{"compound": "MoRh₃/β-Ga₂O₃(-201)", "method": "ML-r²SCAN", "interfacial energy [J m-2]": 2.20}